Estimated by a model fitted to DFT

crystal & space group & system & theory & migration barrier [eV] \\
\hline
BeO & P6_3mc & Ge_i migration, wurtzite, neutral charge state & ML-HSE06 hybrid DFT & 1.06 \\
SiC & F-43m & Ti migration by the interstitial mechanism, 3C, charge +3 & estimated r2SCAN meta-GGA & 2.82 \\
Ga2O3 & C2/m & V_Ga-mediated Na_Ga diffusion, β-phase, 5- charge state & estimated r2SCAN meta-GGA & 1.91 \\
GeO2 & P4_2/mnm & Mn_i migration, rutile, neutral charge state & surrogate HSE06 hybrid DFT & 0.45 \\
GaSb & F-43m & Cu_i migration, zinc-blende, neutral charge state & ML-estimated HSE06 hybrid DFT & 0.27 \\
SnO & P4/nmm & W_i migration, tetragonal, 2+ charge state & ML-r2SCAN meta-GGA & 1.21 \\
La2O3 & P-3m1 & Sc_i migration, hexagonal, 1+ charge state & ML-predicted r2SCAN meta-GGA & 1.48 \\
SiO2 & P3_221 & Br_i migration, α-quartz, 1+ charge state & ML-estimated HSE06 hybrid DFT & 0.44 \\
C & Fd-3m & Te_i migration, diamond-cubic, neutral charge state & ML-estimated r2SCAN meta-GGA & 5.94 \\
Ge & Fd-3m & Br migration by the interstitial mechanism, diamond-cubic, charge -1 & surrogate r2SCAN meta-GGA & 1.17 \\
NiSi2 & Fm-3m & V_Si-mediated Co_Si diffusion, fluorite-type & ML-estimated r2SCAN meta-GGA & 2.01 \\
Si2N2O & Cmc2_1 & Zr_i migration, orthorhombic, 4+ charge state & surrogate HSE06 hybrid DFT & 1.54 \\